Values estimated by a neural network for known or invented materials:

Ba₃Te₃As₂SO₅ (Aea2, #41) by ML-r2SCAN+rVV10 => ⟨ωph⟩ 215 cm-1
titanium sulfide Ti₅S₈ (C2/m, #12), (111̄) slab by ML-r2SCAN => direction-averaged surface stress (tensile positive) 0.41 N/m
Y-Sc compound YSc₈ (I4/mmm, #139) by ML-r2SCAN => stiffness matrix element C44 45.2 GPa
Cu₄Si₃Sb₂Cl₄O₈ (I4₁/amd, #141) by ML-r2SCAN => vibrational free energy at 50 K 62.7 meV/atom